Machine-learning estimates (not simulated directly):

With ML-r2SCAN with HSE06 band edges, we obtain for H(i) in orthorhombic Nb2SrS4 in Pbcm (optimal growth conditions for forming the defect) (remark: further charges may be stable) a formation energy with Fermi level in mid gap of 1.54 eV.

With an ML model of the study of a defect (r2SCAN+rVV10, against HSE06's band edges), we obtain for H(i) in rhombohedral As2Te3 in R-3m (remark: further charges may be stable) a defect's formation energy in mid-gap, under the growth that favours it of 1.48 eV.

With ML-r2SCAN+rVV10 with HSE06 band edges, we obtain for Mg(Co) in cubic MnCo3Se4 in P-43m (optimal growth conditions for forming the defect) (remark: further charges may be stable) a formation energy with Fermi level in mid gap of 0.51 eV.

With an ML model of the study of a defect (r2SCAN, against HSE06's band edges), we obtain for P on Si's site in Co2SiO4 in Fddd (remark: further charges may be stable) a defect's formation energy in mid-gap, under the growth that favours it of 0.68 eV.

Calculations on substitutional vanadium on the Mg site in rhombohedral ZrMgN2 in R-3m (optimal growth conditions for forming the defect) with ML-r2SCAN with HSE06 band edges (remark: further charges may be stable) yield a formation energy with Fermi level in mid gap of -0.07 eV.

Calculations on Ga(Ba) in tetragonal SnBa2O4 in P4_122 (optimal growth conditions for forming the defect) with ML-r2SCAN with HSE06 band edges (remark: further charges may be stable) yield a formation energy with Fermi level in mid gap of 1.73 eV.

Calculations on V(Po) in rhombohedral Al31ZnAs31Po in R3m with an ML model of the study of a defect (r2SCAN+rVV10, against HSE06's band edges) (remark: further charges may be stable) yield a defect's formation energy in mid-gap, under the growth that favours it of 1.97 eV.

Calculations on Ti(Y) in monoclinic YSrF5 in C2/c (optimal growth conditions for forming the defect) with ML-r2SCAN with HSE06 band edges (remark: further charges may be stable) yield a formation energy with Fermi level in mid gap of 0.51 eV.